crystal  space group  method  ΣI_IR [km/mol]
AlGaF6  Imma, No. 74  ML-r2SCAN  2497
InSc2CuS4  R3m, No. 160  ML-r2SCAN  5378
GaAcF6  Fm-3m, No. 225  ML-r2SCAN  2272
Pd2Y2O7  Cmc21, No. 36  ML-r²SCAN and HSE06  8016
ZrSr2Se4  I4/mmm, No. 139  ML-r²SCAN+rVV10 and r²SCAN  3705
Cs4MgMn6Tl3Cl21  P4/mnc  ML-r²SCAN+U+rVV10 and HSE06  5093
Sr2ThSe2S2  I4/mmm  ML-r²SCAN+rVV10 and r²SCAN  2629
MoFeZnO4  C2/m, No. 12  ML-r²SCAN+U and HSE06  5129
La2O(CN2)2  C2/c  ML-r2SCAN  11451
Ca2PdP2O8  C2/m, No. 12  ML-r2SCAN  8609
Li5SbO5  C2/m, No. 12  ML-r2SCAN  6383
GaY3O6  Cmc21, No. 36  ML-r2SCAN  7677
Ni2Rb3F7  I4/mmm, No. 139  ML-r²SCAN+U and HSE06  2149
FeAs(P2O7)2  P1  ML-r²SCAN+U and HSE06  18536
TiIrO4  I41/a, No. 88  ML-r2SCAN  9282
SrBeSi2S6  I4/mcm  ML-r²SCAN+rVV10 and r²SCAN  4116